Surrogate-model predictions for known or invented materials (not first-principles results)

ML-DD-r²SCANH with spin-orbit coupling predicts that Sc2S3 (scandium(III) sulfide) (No. 11) has a DD-r2SCANH minimum direct gap minus fundamental gap of 0.069 eV.

ML-DD-r²SCANH with spin-orbit coupling predicts that TeTiNb2O10 (No. 70) has a DD-r2SCANH minimum direct gap minus fundamental gap of 0.047 eV.

ML-DD-r²SCANH with spin-orbit coupling gives Ba6Al2O10 (No. 87) a DD-r2SCANH minimum direct gap minus fundamental gap of 0.046 eV.

ML-DD-r²SCANH with spin-orbit coupling gives SnNb2O7 (P21) a DD-r2SCANH minimum direct gap minus fundamental gap of 0.068 eV.

ML-DD-r²SCANH with spin-orbit coupling gives V6ZnON10 (No. 12) a DD-r2SCANH minimum direct gap minus fundamental gap of 0.095 eV.

ML-DD-r²SCANH gives MgLiB13C (No. 46) a DD-r2SCANH minimum direct gap minus fundamental gap of 0.149 eV.

ML-DD-r²SCANH with spin-orbit coupling predicts that In2Zn2O5 (No. 160) has a DD-r2SCANH minimum direct gap minus fundamental gap of 0.002 eV.

ML-DD-r²SCANH with spin-orbit coupling predicts that Sr6Ti3Nb3N13 (P1) has a DD-r2SCANH minimum direct gap minus fundamental gap of 0.039 eV.

ML-DD-r²SCANH with spin-orbit coupling gives MgMo2O7 (P21/c) a DD-r2SCANH minimum direct gap minus fundamental gap of 0.023 eV.

ML-DD-r²SCANH with spin-orbit coupling gives SrH2O (No. 156) a DD-r2SCANH minimum direct gap minus fundamental gap of 0.495 eV.

ML-DD-r²SCANH gives SnCuNaGeB13 (No. 198) a DD-r2SCANH minimum direct gap minus fundamental gap of 0.070 eV.

ML-DD-r²SCANH with spin-orbit coupling predicts that VTaO5 (No. 84) has a DD-r2SCANH minimum direct gap minus fundamental gap of 0.039 eV.

ML-DD-r²SCANH with spin-orbit coupling predicts that SnHgMgSiAsP3 (No. 1) has a DD-r2SCANH minimum direct gap minus fundamental gap of 0.005 eV.

ML-DD-r²SCANH with spin-orbit coupling predicts that ZnCsAs (No. 194) has a DD-r2SCANH minimum direct gap minus fundamental gap of 0.011 eV.

ML-DD-r²SCANH with spin-orbit coupling predicts that NbAu2CuTe4 (No. 111) has a DD-r2SCANH minimum direct gap minus fundamental gap of 0.486 eV.

ML-DD-r²SCANH with spin-orbit coupling gives stannite GaZn2CuS4 a DD-r2SCANH minimum direct gap minus fundamental gap of 0.000 eV.